BeGeN₂ [P-4m2], Pt_Ge center / an ML model of the study of a defect (r²SCAN, against HSE06's band edges) (remark: further charges may be stable) / formation energy of the defect with the Fermi level at mid-gap, under growth conditions that favour it 6.55 eV